Surrogate-model predictions

## Ta2N (0001)/BaCO3 (100) junction
ML-r²SCAN+rVV10 results
remark: this method failed a lab check: work of separation
work of separation: 1.45 J/m²

## Al (001) deposited on N-ended ε-TaN-type TaN (11−21)
ML-r²SCAN+rVV10 results
remark: this method has passed no lab check, and failed one on pairs that react
work of separation: 2.47 J/m²

## Cmc21 Bi2SiO5(110) on Pnma LaRhO3(100)
ML-r²SCAN+rVV10 results
work of separation: 1.49 J/m²

## PrAlO3 (10-14)/CuBS2 (101) junction
ML-r²SCAN+rVV10 results
work of separation: 0.79 J/m²

## CuPd (110) deposited on Ca-ended CaTiO3 (010)
ML-r²SCAN+rVV10 results
remark: this method failed a lab check: a work of adhesion's change between two substrates
work of separation: 1.09 J/m²

## Sr2Nb5O9 (001)/ZrSiO4 (110) junction
ML-r²SCAN+rVV10 results
remark: this method failed a lab check: work of separation
work of separation: 1.2 J/m²

## GdSb (100)/NbAs (001) junction
ML-r²SCAN+rVV10 results
work of separation: 2.64 J/m²

## IrO2 (110)/YAg (111) junction
ML-r²SCAN+rVV10 results
work of separation: 4.31 J/m²

## Co2MnSi (111)/Zr3Al3C5 (0001) junction
ML-r²SCAN+rVV10 results
work of separation: 3.39 J/m²

## TaS2 (0001)/Co2FeSi (100) junction
ML-r²SCAN+rVV10 results
work of separation: 1.96 J/m²

## La (001) deposited on Li2SiO3 (100)
ML-r²SCAN+rVV10 results
remark: this method failed a lab check: a work of adhesion's change between two substrates
work of separation: 0.66 J/m²

## Ag2F (10-10)/Ba3P4 (110) junction
ML-r²SCAN+rVV10 results
remark: this method failed a lab check: work of separation
work of separation: 1.7 J/m²

## PtGe2 (110)/MoO3 (100) junction
ML-r²SCAN+rVV10 results
remark: this method failed a lab check: work of separation
work of separation: 0.58 J/m²

## Co2FeAl (111)/TiS3 (10-1) junction
ML-r²SCAN+rVV10 results
remark: this method failed a lab check: work of separation
work of separation: 2.76 J/m²

## CuAu (101) deposited on Ti5Si3 (10−10)
ML-r²SCAN+rVV10 results
remark: this method has passed no lab check, and failed one on pairs that react
work of separation: 3.44 J/m²

## Ti5Si3 (10-10)/ScB12 (110) junction
ML-r²SCAN+rVV10 results
work of separation: 5.2 J/m²

## TiAl (001)/ZrTe2 (0001) junction
ML-r²SCAN+rVV10 results
work of separation: 2.02 J/m²

## YNiSb (100)/Sr2TiO4 (001) junction
ML-r²SCAN+rVV10 results
work of separation: 1.02 J/m²

## NdRhO3 (001)/NaLuS2 (10-14) junction
ML-r²SCAN+rVV10 results
work of separation: 1.16 J/m²

## MgCu2 (100)/ScPO4 (110) junction
ML-r²SCAN+rVV10 results
remark: this method failed a lab check: work of separation
work of separation: 0.77 J/m²

## LiZnN (100)/monoclinic ZrO2 (11-1) junction
ML-r²SCAN+rVV10 results
work of separation: 1.01 J/m²

## Ta2AlC (0001)/NaMgF3 (001) junction
ML-r²SCAN+rVV10 results
remark: this method failed a lab check: work of separation
work of separation: 1 J/m²

## I4/m Zr5Te4(110) on Fm-3m SrS(100)
ML-r²SCAN+rVV10 results
remark: this method failed a lab check: work of separation
work of separation: 0.49 J/m²

## TiSe (10-10)/Zr2Si (001) junction
ML-r²SCAN+rVV10 results
work of separation: 2.67 J/m²